Estimated by a model fitted to DFT

We ran ML-estimated r²SCAN+rVV10 on LaRh2 (111) (Fd-3m)/V3S (110) (I-42m) and found that its work of interfacial separation is 2.59 J m⁻².
When HfTe2 (0001) (P-3m1)/ScPt (111) (Pm-3m) is calculated with ML-estimated r²SCAN+rVV10, the work of interfacial separation is 1.17 J m⁻².
When Cu(001) on CaWO4(001) (scheelite structure) is calculated with ML-estimated r²SCAN+rVV10 (remark: this method failed a lab check: a work of adhesion's change between two substrates), the work of separation (WoS) is 0.63 J m⁻².
When FeNi3 (111) (Pm-3m)/Mg2Sn (111) (Fm-3m) is calculated with ML-estimated r²SCAN+rVV10 (remark: this method failed a lab check: work of separation), the work of interfacial separation is 1.97 J m⁻².